Estimates for ideal, clean interfaces

estimated r²SCAN+rVV10 run on TbVO4 (100) deposited on YPtSb (110) finished: work of separation = 1.5 J m⁻²
estimated r²SCAN+rVV10 run on Sc3InN (110) deposited on Pd2Si (11-21) finished: work of separation = 2.7 J m⁻²
estimated r²SCAN+rVV10 run on Pm-3m TbZn(100) on I41/a CaWO4(001) (remark: this method failed a lab check: work of separation) finished: work of separation = 2.4 J m⁻²
estimated r²SCAN+rVV10 run on BaSnF6 (01-12) deposited on ScF3 (110) finished: work of separation = 0.9 J m⁻²
estimated r²SCAN+rVV10 run on Sn (100) deposited on NdGa2 (10-12) finished: work of separation = 1.6 J m⁻²
estimated r²SCAN+rVV10 run on PtCoO2 (0001) deposited on hexagonal MoS2 (0001) (remark: this method failed a lab check: work of separation) finished: work of separation = 2.5 J m⁻²
estimated r²SCAN+rVV10 run on P6/mmm YSi2(10-11) on I41/amd TaBO4(110) (remark: this method failed a lab check: work of separation) finished: work of separation = 0.8 J m⁻²
estimated r²SCAN+rVV10 run on Ni (100) deposited on Ba3SnO (110) finished: work of separation = 1.6 J m⁻²
estimated r²SCAN+rVV10 run on Cr (110) deposited on LaYO3 (100) (remark: this method failed a lab check: work of separation) finished: work of separation = 2 J m⁻²
estimated r²SCAN+rVV10 run on NbPd3 (101) deposited on Mo2N (100) finished: work of separation = 4.1 J m⁻²
estimated r²SCAN+rVV10 run on Nb3Te (100) deposited on NdSb (100) finished: work of separation = 1.9 J m⁻²
estimated r²SCAN+rVV10 run on LaPb3 (100) deposited on Mo2C (111) finished: work of separation = 2.4 J m⁻²
estimated r²SCAN+rVV10 run on CaSe (100) deposited on BaSnO3 (110) finished: work of separation = 0.8 J m⁻²
estimated r²SCAN+rVV10 run on Rb2HgO2 (001) deposited on NaBiO3 (0001) finished: work of separation = 0.6 J m⁻²
estimated r²SCAN+rVV10 run on V2B3 (010) deposited on MgAl2C2 (0001) (remark: this method failed a lab check: work of separation) finished: work of separation = 3.1 J m⁻²
estimated r²SCAN+rVV10 run on IrSi (010) deposited on TiIr3 (110) finished: work of separation = 4.4 J m⁻²